Approximate values from a learned model for materials that may not exist (not simulated directly).

Task: estimate the ML-r²SCAN+rVV10 with HSE06 band edges result for Sn substituting for Sb (SnSb) in monoclinic SbScSe3 (P21/m, No. 11) (in the growth that favours it most) (remark: further charges may be stable).
Answer: formation energy in the 0 charge state with the Fermi level at the valence band maximum 0.3 eV

Task: estimate the ML-r²SCAN with HSE06 band edges result for interstitial N in LiSrN (P21/c) (in the growth that favours it most) (remark: further charges may be stable).
Answer: formation energy in the 0 charge state with the Fermi level at the valence band maximum 1.8 eV

Task: estimate the ML-r²SCAN with HSE06 band edges result for Mg substituting for Cu (MgCu) in rhombohedral CuO2Rh (R-3m, No. 166) (in the growth that favours it most) (remark: further charges may be stable).
Answer: formation energy in the 0 charge state with the Fermi level at the valence band maximum 3.2 eV

Task: estimate the ML-r²SCAN with HSE06 band edges result for the S vacancy (VS) in tetragonal GaGeLiS4 (I-4, No. 82) (in the growth that favours it most) (remark: further charges may be stable).
Answer: formation energy in the 0 charge state with the Fermi level at the valence band maximum 1.4 eV

Task: estimate the ML-r²SCAN with HSE06 band edges result for a S interstitial (S_i) in orthorhombic GaS6Y3 (Cmc21, No. 36) (in the growth that favours it most) (remark: further charges may be stable).
Answer: formation energy in the 0 charge state with the Fermi level at the valence band maximum 1.3 eV

Task: estimate the ML-r²SCAN with HSE06 band edges result for the O vacancy (VO) in trigonal zinc antimonate (P-31m, No. 162) (in the growth that favours it most) (remark: further charges may be stable).
Answer: formation energy in the 0 charge state with the Fermi level at the valence band maximum 1.7 eV

Q: What does ML-r²SCAN with HSE06 band edges give for Si substituting for Al (SiAl) in rhombohedral AlAsSeZn (R3m, No. 160) (in the growth that favours it most) (remark: further charges may be stable)?
A: The formation energy in the 0 charge state with the Fermi level at the valence band maximum is 1.6 eV.

Q: What does ML-r²SCAN with HSE06 band edges give for H in an interstitial position (H_i) in tetragonal As7O32SbSc8 (I-42m, No. 121) (in the growth that favours it most) (remark: further charges may be stable)?
A: The formation energy in the 0 charge state with the Fermi level at the valence band maximum is 2.2 eV.

Q: What does ML-r²SCAN+rVV10 with HSE06 band edges give for Pb substituting for Bi (PbBi) in tetragonal Bi2Ca4O (I4/mmm, No. 139) (in the growth that favours it most) (remark: further charges may be stable)?
A: The formation energy in the 0 charge state with the Fermi level at the valence band maximum is 0.7 eV.

Task: estimate the ML-r²SCAN with HSE06 band edges result for F vacancy in YSF (P21/m) (in the growth that favours it most) (remark: further charges may be stable).
Answer: formation energy in the 0 charge state with the Fermi level at the valence band maximum 0.8 eV

Task: estimate the ML-r²SCAN with HSE06 band edges result for H in an interstitial position (H_i) in orthorhombic AlCuSSe (I212121, No. 24) (in the growth that favours it most) (remark: further charges may be stable).
Answer: formation energy in the 0 charge state with the Fermi level at the valence band maximum 2.0 eV

Task: estimate the ML-r²SCAN+rVV10 with HSE06 band edges result for the Se vacancy (VSe) in rhombohedral MoOSe (R3m, No. 160) (in the growth that favours it most) (remark: further charges may be stable).
Answer: formation energy in the 0 charge state with the Fermi level at the valence band maximum 1.6 eV